ML estimates for real and hypothetical materials (not simulated directly)

amorphous In0.5Y0.5O1.29N0.14 on InGaAs2 by ML-r²SCAN with hybrid band edges (remark: a learned potential made the glass; this method failed a lab check) → CBO (insulator − the semiconductor) 0.76 eV
monoclinic Cs₃Rb₆Ga₃Cl₁₄ in Cm, #8 by ML-r²SCAN+rVV10 → average electron effective mass 1.68 m₀
AlV3NiTeO12 in P1 by ML-r2SCAN meta-GGA → estimated bandgap energy 1.84 eV
Cd2ZnO3 in Imm2, interstitial Cd by ML-HSE06 hybrid DFT (remark: further charges may be stable) → charge-state transition level (+/0) referenced to the VBM 1.20 eV
orthorhombic Ba₂Ca₄Ga₃N₃ in Pmm2, #25 by ML-r2SCAN meta-GGA → bulk elastic modulus 44.2 GPa
glassy 78BaO–22ZrO₂ (mol%) by ML-r²SCAN+rVV10 (remark: a learned potential made the glass) → Young's modulus of elasticity 45.9 GPa
rhombohedral Sr₂AsBr (10-14) surface in R-3m, #166 by ML-r²SCAN+rVV10 → E_surf 0.48 J m⁻²
titanium disulfide (0001) with a LaZn (111) overlayer by ML-r²SCAN+rVV10 with HSE06 band edges (remark: this method failed a lab check) → electron Schottky barrier 0.21 eV
HfNi2Ga5 in I4/mmm by ML-r2SCAN meta-GGA → bulk elastic modulus 133 GPa
amorphous Y76Si24 oxynitride with 11% N by ML-r²SCAN+rVV10 (remark: a learned potential made the glass) → density ρ 4.67 g/cm3
orthorhombic PrGaN₂ in Pna2₁, #33 by ML-HSE06 with spin-orbit coupling where it matters, over all directions → average electron effective mass 0.53 m₀
glassy 69.5HfO₂–7La₂O₃–13.9SrO–9.6SiO₂ (mol%) by ML-r²SCAN+rVV10 (remark: a learned potential made the glass) → density ρ 7.67 g/cm3
orthorhombic HfSnSe₄ (041) surface in Cmc2₁, #36 by ML-r²SCAN+rVV10 → E_surf 0.32 J m⁻²
trigonal Lu₂ScGaO₆ in P-3, #147 by ML-r2SCAN meta-GGA → bulk elastic modulus 184 GPa
MoSc/zirconia interface, with 7 interfacial O atoms per nm² by ML-r2SCAN meta-GGA (remark: a learned potential made the glass; this method failed a lab check) → effective workfunction Φ_eff 3.53 eV
glassy 32.5Al₂O₃–50.3TiO₂–17.2SiO₂ (mol%) by ML-r2SCAN meta-GGA (remark: a learned potential made the glass) → estimated gap with tail states 3.04 eV
cubic Ir (iridium) in Fm-3m, #225, S in dilute solid solution by ML-r2SCAN meta-GGA → solution energy E_sol (elemental solute reference) 2.83 eV
NaTaO3/LaAlO3 on CaZr0.75Ti0.25O3(001) by an ML model of a dielectric-dependent hybrid + spin-orbit coupling (remark: this method failed a lab check) → VBO (first layer − the second layer) -0.17 eV
P4/mmm K2PdCl4(001) on P63/mmc WS2(0001) by ML-r²SCAN+rVV10 (remark: this method failed a lab check) → W_sep 0.18 J m⁻²
amorphous Al60Si22B18 oxynitride with 10% N by ML-r²SCAN+rVV10 (remark: a learned potential made the glass) → formation energy per atom (E_form) -2.81 eV atom⁻¹
glassy 71.8MgO–28.2Al₂O₃ (mol%) by ML-r²SCAN+rVV10 (remark: a learned potential made the glass) → formation energy per atom (E_form) -3.06 eV atom⁻¹
PtSc6S4 in Cmcm, (010) surface by an ML model of the study of adsorption in HSE06+D4 (starting from r²SCAN+rVV10's structures) → ΔE_ads(CO) at the HSE06-D4 level -2.05 eV
Ba15Sn4Ge8 in Fm-3m by ML-r2SCAN meta-GGA → ΔEf -0.72 eV atom⁻¹
amorphous Si84Al13B3 oxide by ML-r²SCAN+rVV10 (remark: a learned potential made the glass) → formation energy per atom (E_form) -2.96 eV atom⁻¹